Surrogate-model predictions for known or invented materials

We ran ML-r²SCAN+rVV10 on Ni(001) on Ta3N5(110) (pseudobrookite structure) (remark: this method failed a lab check) and found that its work of separation is 2.42 J/m². When a Cu(001)/Ta<sub>2</sub>C(01−12) stack is calculated with ML-r²SCAN+rVV10 (remark: this method failed a lab check), the work of separation is 3.53 J/m². When a Sb(0001)/C-ended MoC(0001) stack is calculated with ML-r²SCAN+rVV10 (remark: this method failed a lab check), the work of separation is 1.80 J/m². When Cu(001) on BeO(11−20) (wurtzite structure) is calculated with ML-r²SCAN+rVV10 (remark: this method failed a lab check), the work of separation is 0.69 J/m². When a TiN(001)/Sr-ended SrMoO<sub>3</sub>(001) stack is calculated with ML-r²SCAN+rVV10 (remark: this method failed a lab check), the work of separation is 0.92 J/m². When a Re(0001)/TiSi(001) stack is calculated with ML-r²SCAN+rVV10 (remark: this method failed a lab check), the work of separation is 4.14 J/m². We ran ML-r²SCAN+rVV10 on a K(110)/diamond-type C(111) stack (remark: this method failed a lab check) and found that its work of separation is 0.67 J/m². When CuPd(110) on Al-ended Nb2AlC(0001) (211 MAX structure) is calculated with ML-r²SCAN+rVV10 (remark: this method failed a lab check), the work of separation is 4.07 J/m². We ran ML-r²SCAN+rVV10 on Ni(111) on BeAl2O4(100) (olivine structure) (remark: this method failed a lab check) and found that its work of separation is 1.77 J/m². When Cu(111) on YF3(010) (β-YF3 structure) is calculated with ML-r²SCAN+rVV10 (remark: this method failed a lab check), the work of separation is 0.39 J/m². We ran ML-r²SCAN+rVV10 on Hf(0001) on Ni2B(112) (CuAl2 structure) (remark: this method failed a lab check) and found that its work of separation is 4.79 J/m². When a Pb(111)/OsB<sub>2</sub>(210) stack is calculated with ML-r²SCAN+rVV10 (remark: this method failed a lab check), the work of separation is 1.60 J/m². When a Pt<sub>3</sub>Sn(111)/Sn-ended SrSnO<sub>3</sub>(010) stack is calculated with ML-r²SCAN+rVV10 (remark: this method failed a lab check), the work of separation is 1.63 J/m². When a Cr(110)/SnO<sub>2</sub>(110) stack is calculated with ML-r²SCAN+rVV10 (remark: this method failed a lab check), the work of separation is 2.80 J/m². When Fe(110) on Y-ended YB2(11−21) (aluminium diboride structure) is calculated with ML-r²SCAN+rVV10 (remark: this method failed a lab check), the work of separation is 2.94 J/m². We ran ML-r²SCAN+rVV10 on a Ca(111)/MoN-ended MoN(11−20) stack (remark: this method failed a lab check) and found that its work of separation is 2.52 J/m².